Formula, Method, Remark, Result
Al0.9375Ga0.0625As0.1875Sb0.8125/In0.25Ga0.75As on GaSb(001), ML-HSE06 + SOC, this method failed a lab check, E_c(In0.25Ga0.75As) - E_c(Al0.9375Ga0.0625As0.1875Sb0.8125) -1.2 eV
In0.375Ga0.625As0.8125Sb0.1875/GaAsSb (Sb content 81.25%) heterojunction on a (001) GaSb substrate, ML-HSE06 + SOC, this method failed a lab check, E_c(GaAs0.1875Sb0.8125) - E_c(In0.375Ga0.625As0.8125Sb0.1875) 0.5 eV
ZnTe/GaAsSb (Sb content 81.25%) heterojunction on a (001) InP substrate, ML-HSE06 + SOC, this method failed a lab check, E_c(GaAs0.1875Sb0.8125) - E_c(ZnTe) -0.7 eV
Al0.375Ga0.625As0.3125P0.375Sb0.3125/Zn0.5625Cd0.4375S0.6875Se0.3125 on Si0.25Ge0.75(110), ML-HSE06 + SOC, this method failed a lab check, E_c(Zn0.5625Cd0.4375S0.6875Se0.3125) - E_c(Al0.375Ga0.625As0.3125P0.375Sb0.3125) -0.4 eV